Estimates, from a fitted model

compound | ML-estimated refractive index
H<sub>6</sub>NO<sub>4</sub>V | 1.7
Cu<sub>2</sub>EuMoO<sub>7</sub>Rb | 2.1
CaF<sub>7</sub>Sb (P-1) | 1.3
Hf<sub>2</sub>Cl<sub>0.08</sub>N<sub>1.92</sub>O | 2.5
Fe<sub>2</sub>H<sub>8</sub>N<sub>2</sub>O<sub>12</sub>S<sub>3</sub> | 1.6
Al<sub>0.6</sub>In<sub>0.4</sub>As | 3.2
AgGe<sub>4</sub>N<sub>3</sub> (Ima2) | 3.0
F<sub>12</sub>Li<sub>2</sub>MgZr<sub>2</sub> | 1.5
Cd<sub>2</sub>H<sub>4</sub>O<sub>10</sub>P<sub>2</sub>Zn | 1.7
Rb<sub>0.3</sub>K<sub>2.7</sub>NaS<sub>2</sub>O<sub>8</sub> | 1.5
Ba3CaMn2Nb2O11 | 2.1
MgH4NCl3 | 1.6
BaFeGdO<sub>5</sub>Zn | 2.2
KFC2N2 | 1.5
Fe<sub>2</sub>S<sub>3</sub> (iron(III) sulfide) | 3.5
WS<sub>1.7</sub>Se<sub>0.3</sub> | 3.6
RbPF4 | 1.3
O<sub>3</sub>RbSb (R-3) | 1.7
Br<sub>4</sub>RbYb | 1.7
BaHfTi3O9 | 2.2
Li<sub>5</sub>O<sub>5</sub>Ta | 1.8
FO<sub>4</sub>RhSe | 2.1
Al<sub>4</sub>CrO<sub>8</sub> | 1.9
CdS<sub>0.92</sub>Te<sub>0.08</sub> | 2.4
Zr<sub>0.25</sub>Ti<sub>0.75</sub>PbO<sub>3</sub> | 2.5
HfK<sub>2</sub>O<sub>3</sub> | 1.7
CaBa<sub>0.9</sub>Fe<sub>0.1</sub>TiO<sub>4</sub> (Pnma) | 2.0
Cs0.96K0.04IF2 | 1.6
BaCl<sub>20</sub>Cs<sub>6</sub>Fe<sub>4</sub> | 1.8
As<sub>9</sub>Hg<sub>3</sub>Mn<sub>4</sub>NaO<sub>30</sub> | 1.9
Ca<sub>12</sub>Mg<sub>17</sub>O<sub>29</sub> | 1.8
Ba<sub>2</sub>CrO<sub>5</sub> | 2.0